# Surrogate-model predictions (not calculations)

Na8Hf2Ta3As3O23 (#2) by ML-r2SCAN meta-GGA → estimated gap slope with log volume -3.84 eV
Cs4KLiGa2F12 (#166) by ML-r2SCAN meta-GGA → estimated gap slope with log volume -5.56 eV
ZnB4H8Cl2 (#12) by ML-r²SCAN+rVV10 → estimated gap slope with log volume 1.63 eV
Ag2CdTeI2 (Cmc21) by ML-r²SCAN+rVV10 → estimated gap slope with log volume -0.76 eV
InScF6 (#225) by ML-r²SCAN+U → estimated gap slope with log volume -7.56 eV
Sr3Co(CN)3 (#176) by ML-r2SCAN meta-GGA → estimated gap slope with log volume -0.70 eV
Si2H6NI2 (#2) by ML-r²SCAN+rVV10 → estimated gap slope with log volume 0.94 eV
NiV3O9 (#15) by ML-r2SCAN meta-GGA → estimated gap slope with log volume -0.46 eV
MgZnSSe (#160) by ML-r²SCAN+rVV10 → estimated gap slope with log volume -4.35 eV
AuP2 (#14) by ML-r2SCAN meta-GGA → estimated gap slope with log volume 0.26 eV
MnWAsO6 (P42nm) by ML-r²SCAN+U → estimated gap slope with log volume 3.85 eV
Hg3AsS4Br (#155) by ML-r2SCAN meta-GGA → estimated gap slope with log volume 0.81 eV
InYS2 (#15) by ML-r²SCAN+rVV10 → estimated gap slope with log volume 6.00 eV
C4Li10ClNO3 (#4) by ML-r²SCAN+rVV10 → estimated gap slope with log volume 0.40 eV
Sr2Ca2Bi2O (I4/mmm) by ML-r²SCAN+rVV10 → estimated gap slope with log volume 2.04 eV
Ag2TlGaTe4 (I-4) by ML-r²SCAN+rVV10 → estimated gap slope with log volume -2.59 eV
Ga8SnGeAs4Se2 (P-1) by ML-r²SCAN+rVV10 → estimated gap slope with log volume -4.87 eV
RbK2GaO(O2)2 (Cmc21) by ML-r2SCAN meta-GGA → estimated gap slope with log volume -2.65 eV
CdBeSe2 (#31) by ML-r2SCAN meta-GGA → estimated gap slope with log volume -2.98 eV
RbCd4SbO7 (P63mc) by ML-r2SCAN meta-GGA → estimated gap slope with log volume -3.35 eV
Cr2V2O7 (#12) by ML-r²SCAN+U → estimated gap slope with log volume 0.73 eV
Ac5Si3N9 (Cmce) by ML-r2SCAN meta-GGA → estimated gap slope with log volume -0.22 eV
Ba3CaIS6 (#167) by ML-r2SCAN meta-GGA → estimated gap slope with log volume 0.25 eV
LaPtSbO6 (#163) by ML-r2SCAN meta-GGA → estimated gap slope with log volume -2.64 eV